Output of a DFT surrogate for possibly hypothetical materials (not first-principles results):

Calculations on Mg3Al6TeSe11 (space group R3m) with ML-r2SCAN yield a hole DOS effective mass of 4.0 m0.

Calculations on Ca2NiMoO6 (space group P-1) with ML-r2SCAN+U yield a hole DOS effective mass of 6.4 m0.

Calculations on Mg2Zn6In7Ag3S20 (space group P2) with ML-r2SCAN+rVV10 yield a hole DOS effective mass of 2.33 m0.

Calculations on Al2CoO6 (space group P4_2/mnm) with ML-r2SCAN yield a hole DOS effective mass of 1.77 m0.

Calculations on PbClF (space group P3m1) with ML-r2SCAN+rVV10 yield a hole DOS effective mass of 4.1 m0.

Calculations on KLiUSe3 (space group Cmcm) with ML-r2SCAN+rVV10 yield a hole DOS effective mass of 6.9 m0.

With ML-r2SCAN+rVV10, we obtain for C5H5N9 (space group P4332) a hole DOS effective mass of 22.0 m0.

With ML-r2SCAN, we obtain for Zn2SiO4 (space group P1) a hole DOS effective mass of 7.2 m0.

Calculations on NaCu2AsSe4 (space group I-42m) with ML-r2SCAN+rVV10 yield a hole DOS effective mass of 1.43 m0.

Calculations on CsTaCl6 (space group C2/c) with ML-r2SCAN+rVV10 yield a hole DOS effective mass of 9.7 m0.

Calculations on LaYSi2Te3Se3 (space group P-31m) with ML-r2SCAN+rVV10 yield a hole DOS effective mass of 2.83 m0.

With ML-r2SCAN+rVV10, we obtain for MgSc2Te4 (space group I-42m) a hole DOS effective mass of 1.36 m0.

Calculations on VCuAsF12 (space group P-6) with ML-r2SCAN+rVV10 yield a hole DOS effective mass of 20.0 m0.

With ML-r2SCAN+U, we obtain for GaFeNi2B2O8 (space group P-1) a hole DOS effective mass of 8.1 m0.

With ML-r2SCAN+rVV10, we obtain for Cs16K7CaIn7I29Br3 (space group P-1) a hole DOS effective mass of 6.6 m0.

Calculations on AgFe2(PO4)3 (space group P-1) with ML-r2SCAN+U yield a hole DOS effective mass of 6.8 m0.

With ML-r2SCAN+rVV10, we obtain for Na5SbS4Br2 (space group Amm2) a hole DOS effective mass of 3.21 m0.

Calculations on CrS2F2 (space group Cmcm) with ML-r2SCAN+rVV10 yield a hole DOS effective mass of 4.4 m0.

Calculations on Tl2RuCl6 (space group I4/mmm) with ML-r2SCAN+rVV10 yield a hole DOS effective mass of 5.5 m0.

Calculations on YAgCaF6 (space group P-31c) with ML-r2SCAN yield a hole DOS effective mass of 21.4 m0.

Calculations on Cs3Ca2PaS6 (space group C2/m) with ML-r2SCAN+rVV10 yield a hole DOS effective mass of 5.9 m0.

Calculations on Rb2YBiSe4 (space group P2/m) with ML-r2SCAN+rVV10 yield a hole DOS effective mass of 1.77 m0.

With ML-r2SCAN, we obtain for BaPr2Nb2O9 (space group Cmc2_1) a hole DOS effective mass of 8.5 m0.

With ML-r2SCAN+rVV10, we obtain for CsK2InSnI6F6 (space group P312) a hole DOS effective mass of 4.5 m0.

Calculations on Ba2LaAlO5 (space group Fmmm) with ML-r2SCAN+rVV10 yield a hole DOS effective mass of 4.1 m0.

With ML-r2SCAN, we obtain for Sc2Po3 (space group P2_1/m) a hole DOS effective mass of 0.51 m0.

Calculations on Fr2ZrSe3 (space group Cmcm) with ML-r2SCAN yield a hole DOS effective mass of 1.85 m0.

Calculations on Sr9AlIn3P9N (space group P63/m) with ML-r2SCAN yield a hole DOS effective mass of 1.40 m0.

With ML-r2SCAN+U+rVV10, we obtain for KCdCaCl6 (space group C2/c) a hole DOS effective mass of 11.8 m0.

Calculations on C20H34Cl4O18U2 (space group P-1) with ML-r2SCAN+rVV10 yield a hole DOS effective mass of 13.3 m0.

Calculations on AgNiF3 (space group I4/mmm) with ML-r2SCAN yield a hole DOS effective mass of 18.0 m0.

Calculations on BaLuGaO4 (space group C2/m) with ML-r2SCAN yield a hole DOS effective mass of 5.7 m0.